Estimates for ideal, clean interfaces

estimated r2SCAN+rVV10 run on LaRh2(110) (Fd-3m)/Sr2SnS4(100) (Ama2) interface (remark: this method failed a lab check: work of separation) finished: work of separation (WoS) = 1.45 J m-2
estimated r2SCAN+rVV10 run on Sn(101) (I41/amd)/YbSi2(11-20) (P6/mmm) interface finished: work of separation (WoS) = 1.14 J m-2
estimated r2SCAN+rVV10 run on MnAs(10-10) (P63/mmc)/CuAlO2(10-10) (P63/mmc) interface (remark: this method failed a lab check: work of separation) finished: work of separation (WoS) = 0.61 J m-2
estimated r2SCAN+rVV10 run on I-4 Zr3Te(110) on Pmc21 InGaN2(010) [wurtzite (10-10)] (remark: this method failed a lab check: work of separation) finished: work of separation (WoS) = 3.63 J m-2
estimated r2SCAN+rVV10 run on TaTe2(20-1) (C2/m)/Pd2Si(10-10) (P-62m) interface finished: work of separation (WoS) = 1.27 J m-2
estimated r2SCAN+rVV10 run on Cs(100) (Im-3m)/La(100) (Fm-3m) interface finished: work of separation (WoS) = 0.36 J m-2
estimated r2SCAN+rVV10 run on HfRu(100) (Pm-3m)/MnO2(100) (P42/mnm) interface (remark: this method failed a lab check: work of separation) finished: work of separation (WoS) = 4.71 J m-2
estimated r2SCAN+rVV10 run on Al3Sc(111) on C(001) (diamond structure) (remark: this method failed its lab check) finished: interfacial cleavage energy = 2.88 J m-2
estimated r2SCAN+rVV10 run on LaCuO3(11-20) (R-3c)/Cd(0001) (P63/mmc) interface finished: work of separation (WoS) = 1.44 J m-2
estimated r2SCAN+rVV10 run on Li(100) (Im-3m)/Cu(111) (Fm-3m) interface finished: work of separation (WoS) = 1.95 J m-2
estimated r2SCAN+rVV10 run on MgAl2O4(111) (Fd-3m)/K2SO4(100) (Pnma) interface finished: work of separation (WoS) = 1.59 J m-2
estimated r2SCAN+rVV10 run on Pd(100) (Fm-3m)/RbErS2(10-11) (R-3m) interface (remark: this method failed a lab check: work of separation) finished: work of separation (WoS) = 1.32 J m-2
estimated r2SCAN+rVV10 run on Ti8C5(0001) (R-3m)/KCl(100) (Fm-3m) interface (remark: this method failed a lab check: work of separation) finished: work of separation (WoS) = 0.48 J m-2
estimated r2SCAN+rVV10 run on VB2(10-12) (P6/mmm)/NdSF(001) (P4/nmm) interface (remark: this method failed a lab check: work of separation) finished: work of separation (WoS) = 1.81 J m-2
estimated r2SCAN+rVV10 run on BeSiN2(010) (Pna21)/AgCoO2(0001) (P63/mmc) interface finished: work of separation (WoS) = 1.62 J m-2
estimated r2SCAN+rVV10 run on Fm-3m Pb(111) on R-3m Sr2NI(0001) (remark: this method failed a lab check: work of separation) finished: work of separation (WoS) = 0.23 J m-2
estimated r2SCAN+rVV10 run on Zr(0001) (P63/mmc)/LaH2(110) (Fm-3m) interface finished: work of separation (WoS) = 1.83 J m-2
estimated r2SCAN+rVV10 run on CaSO4(001) (Cmcm)/La2O2S(0001) (P-3m1) interface finished: work of separation (WoS) = 0.54 J m-2
estimated r2SCAN+rVV10 run on Nb4O5(100) (P42/nmc)/Li2AgSb(110) (F-43m) interface (remark: this method failed a lab check: work of separation) finished: work of separation (WoS) = 2.04 J m-2
estimated r2SCAN+rVV10 run on NbIr(100) (P4/mmm)/Si(100) (Fd-3m) interface (remark: this method failed a lab check: work of separation) finished: work of separation (WoS) = 4.33 J m-2
estimated r2SCAN+rVV10 run on TiSi2(010) (Fddd)/WSe2(0001) (P63/mmc) interface (remark: this method failed a lab check: work of separation) finished: work of separation (WoS) = 0.42 J m-2
estimated r2SCAN+rVV10 run on Ag(111) (Fm-3m)/SiSe2(110) (Ibam) interface (remark: this method failed a lab check: work of separation) finished: work of separation (WoS) = 0.39 J m-2
estimated r2SCAN+rVV10 run on Ti(0001) in contact with ZnF2(110) (rutile type) (remark: this method failed a lab check: a work of adhesion's change between two substrates) finished: interfacial cleavage energy = 2.33 J m-2
estimated r2SCAN+rVV10 run on YNi2(110) (Fd-3m)/Sr2Nb5O9(001) (P4/mmm) interface finished: work of separation (WoS) = 2.57 J m-2
estimated r2SCAN+rVV10 run on TiAl(110) (P4/mmm)/AlInN2(110) (Pmc21) [wurtzite (10-10)] interface (remark: this method failed a lab check: work of separation) finished: work of separation (WoS) = 2.46 J m-2
estimated r2SCAN+rVV10 run on Mo3Ge(111) (Pm-3n)/K2PdCl6(111) (Fm-3m) interface (remark: this method failed a lab check: work of separation) finished: work of separation (WoS) = 2.3 J m-2
estimated r2SCAN+rVV10 run on CaNb2O4(100) (Pbcm)/GaAs(100) (F-43m) interface finished: work of separation (WoS) = 1.29 J m-2
estimated r2SCAN+rVV10 run on Na(100) (Im-3m)/Cu3Al(021) (Pmmn) interface finished: work of separation (WoS) = 1.34 J m-2
estimated r2SCAN+rVV10 run on Fm-3m YB12(110) on Fd-3m LaPt2(110) finished: work of separation (WoS) = 3.4 J m-2
estimated r2SCAN+rVV10 run on DyH2(111) (Fm-3m)/NbSi2(10-10) (P6222) interface finished: work of separation (WoS) = 2.27 J m-2
estimated r2SCAN+rVV10 run on NbAs(103) (I41md)/Ag5SbS4(010) (Cmc21) interface (remark: this method failed a lab check: work of separation) finished: work of separation (WoS) = 0.94 J m-2
estimated r2SCAN+rVV10 run on I4122 CdAs2(100) on Pnma Ca2Ge(001) finished: work of separation (WoS) = 1.65 J m-2